Formula & Symmetry & System & Functional & Remark & Result \\
\hline
Ir$_3$Ni deposited on a-SiO$_2$ & - & - & ML-DFT-r2SCAN & a learned potential made the glass & unrelaxed work of separation 0.6 J/m² \\
Ba2ScAs2 & Ibam & - & ML-DFT-r2SCAN & - & phonon-limited resistivity at 300 K 126 μΩ cm \\
Ca2AuSb & Fm-3m & - & ML-DFT-r2SCAN & - & electronic permittivity by r2SCAN 29 \\
Ta$_3$Nb$_4$Rh & P4/mmm, No. 123 & - & ML-DFT-r2SCAN & - & formation energy -0.1 eV/atom \\
La$_3$RuON$_4$ & P4/mbm, No. 127 & - & ML-r2SCAN+rVV10 & - & bulk modulus 150 GPa \\
TiSi$_{65}$Pd$_2$ & F$\bar{4}$3m, No. 216 & - & ML-HSE06 with spin-orbit coupling where it matters, over all directions & - & mean electron effective mass 0.4 m_e \\
Cu$_3$Te$_4$Cl$_4$ & Fddd, No. 70 & (113) slab & ML-r2SCAN+D4 & - & surface energy 0.2 J/m2 \\
ordered LiInTe$_{1.5}$Se$_{0.5}$ & C2, No. 5 & temperature: 300 & ML-DFT-r2SCAN & - & mean lattice thermal conductivity with one isotope of each element at 300 K by the Boltzmann equation in r2SCAN 4 W/(m K) \\
film of cubic KNiF$_3$(100) on monoclinic SrSiO$_3$(10$\bar{1}$) & - & - & ML-r2SCAN+rVV10 with HSE06 band edges & - & valence offset (film less substrate) -0.2 eV \\
SnGaF$_5$ & C2/m, No. 12 & - & ML-r2SCAN+U, with HSE06's ε∞ & - & static dielectric constant 22 \\
AuCa on amorphous ZrO2 with 4.5 O/nm² between them & - & - & ML-DFT-r2SCAN & a learned potential made the glass & unrelaxed work of separation 3.2 J/m² \\
Zn3PtS6 & P4/nmm & - & ML-DFT-r2SCAN & - & bulk modulus 59 GPa \\
film of fcc Cu(110) on orthorhombic SiS$_2$(010) & - & - & ML-r2SCAN+rVV10 with HSE06 band edges & this method failed a lab check & electron barrier 1.1 eV \\
Ge$_{0.9375}$Sn$_{0.0625}$/Si$_{0.6875}$Ge$_{0.28125}$Sn$_{0.03125}$ heterojunction grown on GaAs(110) & - & - & ML-HSE06+SOC & this method failed a lab check & electron barrier from the first layer into the second -0.1 eV \\
Ba3Rh on amorphous ZrO2 & - & - & ML-DFT-r2SCAN & a learned potential made the glass & unrelaxed work of separation 2.6 J/m² \\
a-GeSbTe (atomic ratio Ge:Sb:Te = 43:17:40) & - & - & ML-r2SCAN+D3 & a learned potential made the glass & predicted gap without tail states 1.0 eV \\
CaSiO$_3$ (calcium metasilicate) & C2/c, No. 15 & point defect Cl$_\text{O}$ & ML-DFT-HSE06 & further charges may be stable & transition level above valence band (+1/0) 4.9 eV \\
ZrVGa & I4/mmm & - & ML-DFT-r2SCAN & - & bulk modulus 118 GPa \\
P63/mmc MoTe2(0001) on P-1 Te3SeO8(001) & - & - & ML-r2SCAN+rVV10 with HSE06 band edges & - & valence offset (film less substrate) 1.8 eV \\
LaYO$_3$/La$_{0.5}$Bi$_{0.5}$In$_{0.5}$Y$_{0.5}$O$_3$ heterojunction grown on LaYO$_3$(001) & - & - & an ML model of a dielectric-dependent hybrid+SOC & this method failed a lab check & hole barrier from the first layer into the second -0.6 eV \\
trigonal La$_2$O$_3$(0001)/cubic PbS(110) & - & - & ML-r2SCAN+rVV10 & this method failed a lab check & work of separation 0.6 J/m² \\
TiCoBi & P$\bar{6}$2m, No. 189 & - & ML-DFT-r2SCAN & - & bulk modulus 115 GPa \\
bilayer NbSe4I & - & - & ML-r2SCAN+rVV10 & this method failed a lab check & work of separation 0.27 J/m² \\
Ba$_2$ZnN$_2$ & I4/mmm, No. 139 & point defect C$_\text{N}$ & ML-DFT-HSE06 & further charges may be stable & transition level above valence band (+1/0) 0.5 eV \\